Estimates, from a fitted model

# ML-estimated lattice constant a [Å]; ML-estimated characteristic Debye temperature [K]; ML-estimated modulus of elasticity [GPa]; ML-estimated bulk modulus B [GPa]
Hf₂Ru (I4/mmm) is 3.244 279 160 158
Hg₂S₃Tb (P-3m1) is 5.292 169 51 44.8
La2Co7 (P63/mmc) is 5.270 241 89 101
MnGeFe (P63/mmc) is 4.253 373 148 100
CoOSbSm (P4/nmm) is 4.069 291 117 96
Br₃C₂N (I4₁/a) is 9.08 141 12.8 8.3
Ga₅Pt (Fd-3m) is 7.94 289 120 97
Cu₂MgSn₀.₆Ge₀.₄Se₄ (I-4) is 5.757 243 58 58
Al₂Au₂Nd (I4/mmm) is 4.369 247 110 106
Cd₂Ge₂MnOSe₆ (P-42₁m) is 7.66 194 42.0 42.7
Ni3HgN (Pm-3m) is 3.836 275 157 167